Machine-learning estimates, not calculations

Task: estimate the estimated r²SCAN result for Be migration by the interstitial mechanism in C (Fd-3m) (diamond-cubic, charge +2).
Answer: migration barrier 1.21 eV

Q: What does estimated r²SCAN give for Ga migration by the vacancy mechanism in Au (Fm-3m) (fcc, on Au's site, paired with a vacancy of Au)?
A: The migration barrier is 0.42 eV.

Q: What does ML-estimated r²SCAN give for Vac_Ga-mediated Zr_Ga diffusion in zinc-blende GaSb (-2 charge state)?
A: The migration barrier is 1.81 eV.

Q: What does ML-predicted HSE give for interstitial Au (Au_i) diffusion in corundum Al2O3 (+2 charge state)?
A: The migration barrier is 1.87 eV.

Task: estimate the ML-r²SCAN result for interstitial Re (Re_i) diffusion in ordered ferroelectric Hf0.5Zr0.5O2 (+3 charge state).
Answer: migration barrier 2.51 eV

Task: estimate the surrogate r²SCAN result for interstitial Sb (Sb_i) diffusion in rock-salt MgO (+3 charge state).
Answer: migration barrier 2.13 eV

Task: estimate the ML-predicted r²SCAN result for Se migration by the vacancy mechanism in TiN (Fm-3m) (rock-salt, on Ti's site, paired with a vacancy of Ti).
Answer: migration barrier 3.88 eV

Q: What does ML-predicted r²SCAN give for Vac_Si-mediated Au_Si diffusion in fluorite-type CoSi2?
A: The migration barrier is 1.8 eV.

Task: estimate the ML-r²SCAN result for interstitial Sc (Sc_i) diffusion in 3C-SiC (+3 charge state).
Answer: migration barrier 2.54 eV

Task: estimate the surrogate HSE result for Vac_Ge-mediated Mg_Ge diffusion in diamond-cubic Ge (-3 charge state).
Answer: migration barrier 1.35 eV

Task: estimate the estimated r²SCAN result for interstitial Se (Se_i) diffusion in zinc-blende InP (-2 charge state).
Answer: migration barrier 1.08 eV

Task: estimate the ML-predicted r²SCAN result for Vac_Mo-mediated H_Mo diffusion in bcc Mo.
Answer: migration barrier 0.95 eV

Q: What does ML-estimated HSE give for As migration by the interstitial mechanism in ZrO2 (P42/nmc) (tetragonal, charge +5)?
A: The migration barrier is 2.64 eV.

Q: What does ML-r²SCAN give for interstitial C (C_i) diffusion in zinc-blende CdTe (+4 charge state)?
A: The migration barrier is 1.25 eV.

Q: What does ML-estimated HSE give for interstitial Pt (Pt_i) diffusion in zinc-blende ZnSe (+2 charge state)?
A: The migration barrier is 0.83 eV.

Q: What does estimated HSE give for Zr migration by the interstitial mechanism in YF3 (Pnma) (orthorhombic, charge +2)?
A: The migration barrier is 1.9 eV.

Q: What does ML-predicted HSE give for interstitial As (As_i) diffusion in zinc-blende GaP (+1 charge state)?
A: The migration barrier is 0.68 eV.

Q: What does ML-estimated HSE give for Pd migration by the interstitial mechanism in SnO (P4/nmm) (tetragonal, charge 0)?
A: The migration barrier is 0.72 eV.

Task: estimate the ML-estimated HSE result for O migration by the interstitial mechanism in Si3N4 (P63/m) (β-phase, charge +2).
Answer: migration barrier 1.66 eV

Q: What does ML-r²SCAN give for Vac_Ni-mediated Sb_Ni diffusion in fluorite-type NiSi2?
A: The migration barrier is 3.41 eV.

Q: What does ML-predicted r²SCAN give for Vac_Al-mediated Fe_Al diffusion in wurtzite AlN (-1 charge state)?
A: The migration barrier is 2.76 eV.

Task: estimate the estimated HSE result for interstitial Fe (Fe_i) diffusion in polar orthorhombic HfO2 (+3 charge state).
Answer: migration barrier 2.74 eV

Q: What does surrogate r²SCAN give for Co migration by the interstitial mechanism in Sc2O3 (Ia-3) (bixbyite, charge +3)?
A: The migration barrier is 1.88 eV.

Task: estimate the ML-predicted r²SCAN result for Vac_C-mediated Ge_C diffusion in rock-salt TiC.
Answer: migration barrier 4.9 eV